Machine-learning estimates, not calculations

Q: What does ML-estimated HSE06 give for the Ag_C-S_C pair in 4H-SiC (remark: shallow levels aren't counted)?
A: The position of the 0/-1 level above the VBM is 2 eV.

Q: What does estimated HSE06 give for P on Hf's site next to interstitial N in monoclinic HfO2 (remark: shallow levels aren't counted)?
A: The location of ε(0/-2) above the valence band edge is 3.35 eV.

Q: What does surrogate HSE06 give for a nearest-neighbor pair of a chlorine atom at an interstitial site and a beryllium atom at an interstitial site in wurtzite GaN (space group P63mc) (remark: shallow levels aren't counted)?
A: The +2/+1 ionization level above the VBM is 1.53 eV.

Task: estimate the ML-HSE06 result for a Sc_Si substitution next to a missing O atom in α-quartz SiO2 (remark: shallow levels aren't counted).
Answer: +1/-1 level, VBM-referenced 4.2 eV

Task: estimate the surrogate HSE06 result for a S atom occupying an O site beside C replacing an O atom in monoclinic ZrO2 (space group P21/c) (remark: shallow levels aren't counted).
Answer: transition level above valence band (+4/+2) 2.62 eV

Task: estimate the estimated HSE06 result for Zn at an Al site beside La replacing an Al atom in θ-Al2O3 (remark: shallow levels aren't counted).
Answer: +2/+1 level relative to the VBM 0.17 eV

Q: What does estimated HSE06 give for a vacancy of Si next to interstitial Be in β-Si3N4 (space group P63/m) (remark: shallow levels aren't counted)?
A: The (-3/-4) level measured from the valence band maximum is 5.61 eV.

Q: What does surrogate HSE06 give for Ga on Si's site next to Se on Si's site in silicon (remark: shallow levels aren't counted)?
A: The (+1/0) level measured from the valence band maximum is 0.97 eV.